Surrogate-model predictions

hexagonal Re (101̄1) on a hexagonal La (0001) substrate was studied in ML-predicted r²SCAN+rVV10, where its work of separation (WoS) equals 3.41 J/m².
Fm-3m TmN(100) on Fm-3m KF(100) was studied in ML-predicted r²SCAN+rVV10, where its work of separation (WoS) equals 0.33 J/m².
Within ML-predicted r²SCAN+rVV10, Pnma Ni2Si(001) on P4/nmm ZrSiSe(001) is found to have a work of separation (WoS) of 1.15 J/m².
Within ML-predicted r²SCAN+rVV10, tetragonal Cr₅B₃ (001) on an A15 W (100) substrate is found to have a work of separation (WoS) of 6.47 J/m².
Within ML-predicted r²SCAN+rVV10, 1T-PtTe₂ (0001) on a CsCl-type YAg (100) substrate is found to have a work of separation (WoS) of 2.29 J/m².
Within ML-predicted r²SCAN+rVV10, I23 Bi12SiO20(110) on I23 Bi12GeO20(110) is found to have a work of separation (WoS) of 1.28 J/m².
Within ML-predicted r²SCAN+rVV10, GdFeO3-type SrRuO₃ (010) on a B2 NdHg (110) substrate is found to have a work of separation (WoS) of 4.09 J/m².
Within ML-predicted r²SCAN+rVV10, orthorhombic IrSi (101) on a tetragonal CdAs₂ (100) substrate (remark: this method failed a lab check: work of separation) is found to have a work of separation (WoS) of 1.43 J/m².
Within ML-predicted r²SCAN+rVV10, rutile-type CoF₂ (101) on a high-temperature BaSiO₃ (001) substrate is found to have a work of separation (WoS) of 1.08 J/m².
Within ML-predicted r²SCAN+rVV10, hexagonal MoSe₂ (0001) on a trigonal HfS₂ (0001) substrate is found to have a work of separation (WoS) of 0.31 J/m².
cubic YMg (100) on a Co2Si-type Ni₂Ge (001) substrate was studied in ML-predicted r²SCAN+rVV10, where its work of separation (WoS) equals 3.92 J/m².
Fm-3m Pb(100) on I-42m Cu2CdGeTe4(001) was studied in ML-predicted r²SCAN+rVV10 (remark: this method failed a lab check: work of separation), where its work of separation (WoS) equals 0.59 J/m².
R-3m Ca2PI(0001) on P63mc CdS(0001)A was studied in ML-predicted r²SCAN+rVV10, where its work of separation (WoS) equals 1.06 J/m².
the CuZn (110)–Si₂N₂O (110) interface was studied in ML-predicted r²SCAN+rVV10 (remark: this method failed its lab check), where its interfacial cleavage energy equals 1.66 J/m².
rhombohedral CuAlO₂ (011̄2) on an orthorhombic Cu₂ZnSiS₄ (010) substrate was studied in ML-predicted r²SCAN+rVV10, where its work of separation (WoS) equals 0.66 J/m².
Within ML-predicted r²SCAN+rVV10, tetragonal Hf₃Ge₂ (100) on a rhombohedral RbDyO₂ (101̄4) substrate (remark: this method failed a lab check: work of separation) is found to have a work of separation (WoS) of 1.73 J/m².
delafossite PtCoO₂ (0001) on a B2 TmTl (100) substrate was studied in ML-predicted r²SCAN+rVV10, where its work of separation (WoS) equals 5.84 J/m².
Within ML-predicted r²SCAN+rVV10, cubic RuAl (111) on an A15 Nb₃Au (111) substrate is found to have a work of separation (WoS) of 6.37 J/m².
the Ni (001)–NaCl (110) interface was studied in ML-predicted r²SCAN+rVV10 (remark: this method failed a lab check: a work of adhesion's change between two substrates), where its interfacial cleavage energy equals 0.74 J/m².
Within ML-predicted r²SCAN+rVV10, tetragonal Ta₂Ni (110) on a β-TeO₃ (0001) substrate (remark: this method failed a lab check: work of separation) is found to have a work of separation (WoS) of 8.61 J/m².
face-centered cubic Al (100) on a cubic K₂Pt (110) substrate was studied in ML-predicted r²SCAN+rVV10 (remark: this method failed a lab check: work of separation), where its work of separation (WoS) equals 1.76 J/m².
Within ML-predicted r²SCAN+rVV10, Im-3m Na(110) on R-3m NaYS2(10-11) (remark: this method failed a lab check: work of separation) is found to have a work of separation (WoS) of 0.51 J/m².
Within ML-predicted r²SCAN+rVV10, Fm-3m YSe(100) on I-4 ZnIn2Te4(100) (remark: this method failed a lab check: work of separation) is found to have a work of separation (WoS) of 0.73 J/m².
full-Heusler Co₂MnSn (100) on a cubic Laves phase PrMg₂ (110) substrate was studied in ML-predicted r²SCAN+rVV10, where its work of separation (WoS) equals 3.13 J/m².
Within ML-predicted r²SCAN+rVV10, hexagonal Re (101̄0) on a cubic Ca₃SnO (110) substrate (remark: this method failed a lab check: work of separation) is found to have a work of separation (WoS) of 1.88 J/m².
Within ML-predicted r²SCAN+rVV10, orthorhombic SrHfO₃ (010) on a cubic TiCoSb (100) substrate is found to have a work of separation (WoS) of 1.65 J/m².
CuAu-I-type MnPt (001) on a CaCu5-type YCo₅ (101̄0) substrate was studied in ML-predicted r²SCAN+rVV10, where its work of separation (WoS) equals 4.34 J/m².
Within ML-predicted r²SCAN+rVV10, hexagonal LiPd (0001) on a rhombohedral Ca₂AsI (101̄4) substrate (remark: this method failed a lab check: work of separation) is found to have a work of separation (WoS) of 1.29 J/m².
P-3m1 Sb2Te(0001) on Pm-3m HoTl(110) was studied in ML-predicted r²SCAN+rVV10, where its work of separation (WoS) equals 1.3 J/m².
Within ML-predicted r²SCAN+rVV10, monoclinic MoO₂ (100) on an α-Li₂O (111) substrate (remark: this method failed a lab check: work of separation) is found to have a work of separation (WoS) of 1.17 J/m².
trigonal Ag₂F (101̄0) on a cubic MgAu (111) substrate was studied in ML-predicted r²SCAN+rVV10, where its work of separation (WoS) equals 2.6 J/m².
Within ML-predicted r²SCAN+rVV10, tetragonal SnO (001) on a cubic CsF (100) substrate is found to have a work of separation (WoS) of 0.16 J/m².